Calculated results with some random noise added

When the first-neighbour pair formed by the Al-on-Hf substitution and an interstitial Li atom in monoclinic HfO2 is calculated with approximate HSE06 (remark: some electrons of Al_Hf–Li_i(-1) may be the host's own; some electrons of Li_i(-1) may be the host's own), the binding energy (positive if they attract) (Fermi level at the conduction band's bottom) is 0.66 eV. When a Fe_Ga substitution next to a Be interstitial in wurtzite GaN is calculated with approximate HSE06, the binding energy (positive if they attract) (between neutral defects) is 2.61 eV.